amorphous Ge25As6Te30Se39 / ML-r2SCAN+D3 (remark: a learned potential made the glass) / estimated gap without tail states 1.26 eV
strontium magnesium nitride (Sr2MgN2) [I4/mmm, tetragonal], missing nitrogen atom (v_N) / ML-DFT-HSE06 (remark: further charges may be stable) / transition level above valence band (+1/0) 1.47 eV
lithium uranium molybdenum oxide (Li2UMo2O10) [P-1, triclinic] / ML-DFT-r2SCAN / bulk modulus 29.3 GPa
C8H8BrNO(103) surface [P-1, triclinic] / ML-DFT-r2SCAN / ionization energy 5.58 eV
lanthanum iron protactinium oxide (LaFe2PaO8) [I-4m2, tetragonal], oxygen vacancy (v_O) diffusion, ion charge: -2, path: the easiest / ML-r2SCAN+U on a learned potential's paths / migration barrier 0.72 eV
GaSiSe [P-3m1] / ML-DFT-r2SCAN / shear modulus 20.9 GPa
LiNiCo6 intermetallic [Fm-3m, cubic], (111) surface plane / ML-DFT-r2SCAN / surface energy 1.90 J/m²
Fm-3m Co2FeGa(110) on R-3m YOF(01-12) / ML-r2SCAN+rVV10 with HSE06 band edges (remark: this method failed a lab check) / electron barrier 2.76 eV
P6_3/mmc Ti (10-11)/P-3m1 BaMg2Bi2 (0001) stack / ML-r2SCAN+rVV10 with HSE06 band edges (remark: this method failed a lab check) / electron barrier 0.20 eV
Mo [Im-3m], dilute Sn solute / ML-DFT-r2SCAN / heat of solution from its element 0.58 eV
gold aluminum sulfide (AuAlS2) [Cmme, orthorhombic], (001) surface plane, from the bulk band edges / ML-r2SCAN+rVV10 / ionization energy 5.72 eV
calcium palladium copper arsenide (Ca2Pd3CuAs4) [P-4m2, tetragonal], neutral missing palladium atom (v_Pd), Pd-rich limit / ML-DFT-r2SCAN / formation energy 1.00 eV
BaSi7N10 [Pc, monoclinic], potassium at the barium position (K_Ba) / ML-DD-RSH-CAM (remark: further charges may be stable) / transition level above valence band (0/-1) 1.42 eV
copper indium aluminum telluride (Cu2InAlTe4) [I-42m, tetragonal], copper vacancy (v_Cu) diffusion, ion charge: 1, path: the easiest / ML-r2SCAN+rVV10 on a learned potential's paths / migration barrier 0.91 eV
Cd6Ge4TeS12 [Pm-3m, cubic], temperature: 300 / ML-r2SCAN+rVV10 / mean lattice thermal conductivity with one isotope of each element at 300 K by the Boltzmann equation in r2SCAN 1.12 W/(m K)
barium bismuth oxide (Ba5Bi2O2) [P4/mmm, tetragonal] / ML-r2SCAN and r2SCAN+rVV10 / electronic permittivity 8.4
ZnMgGe2As4 [I-4, tetragonal] / ML-r2SCAN+rVV10 / mean linear thermal expansion at 300 K 6.1 ppm/K
lithium dysprosium oxide (Li5DyO4) [P2/c, monoclinic], (100) surface plane / ML-DFT-r2SCAN / surface energy 0.72 J/m²
Zn4Si4Ni10Pt5 [Immm] / ML-DFT-r2SCAN / estimated band gap 0.00 eV
amorphous SiO2/HfO2 stack with an oxide layer whose cations are 50% technetium and 50% magnesium / ML-DFT-r2SCAN (remark: a learned potential made the glass; this method failed a lab check; the HfO2 is largely crystalline) / threshold shift -0.288 V
La6SAg [I4/mmm, tetragonal] / ML-DFT-r2SCAN / formation energy -0.57 eV per atom
potassium magnesium cerium oxide (K2MgCeO4) [I-4, tetragonal], (101) surface plane / ML-DFT-r2SCAN / ionization energy 3.73 eV
Co2NbScSiP [P-6, hexagonal] / ML-DFT-r2SCAN / shear modulus 115 GPa
Pnma YFeO3 (110)/R-3m CuRhO2 (01-12) interface / ML-r2SCAN+rVV10 with HSE06 band edges / valence offset (film less substrate) -1.30 eV
rubidium actinium selenide (RbAcSe4) [P4/nbm, tetragonal] / ML-r2SCAN+rVV10 / electron effective mass 0.54 electron masses
crystalline HfWC2 on amorphous SiO2 / ML-DFT-r2SCAN (remark: a learned potential made the glass; this method failed a lab check) / effective work function 3.88 eV
amorphous InP0.27O1.09 gate dielectric on GaN / ML-r2SCAN with hybrid band edges (remark: a learned potential made the glass; this method failed a lab check) / electron barrier -1.07 eV
LiScCl4 [I41/a] / an ML model of an optimally tuned hybrid with spin-orbit coupling / estimated band gap 6.66 eV
bilayer CrAsS3 / ML-r2SCAN+rVV10 (remark: this method failed a lab check) / work of separation 0.292 J/m²
boron monoselenide [R3m, rhombohedral] / ML-DFT-HSE06 / estimated band gap 2.60 eV
lanthanum aluminum sulfide (LaAlS3) [R-3c, rhombohedral], sulfur vacancy (v_S) diffusion, ion charge: -2, path: the easiest / ML-r2SCAN on a learned potential's paths / migration barrier 0.74 eV
zinc iodide [P-3m1, trigonal] / ML-r2SCAN+U+rVV10 and HSE06 / electronic permittivity 4.96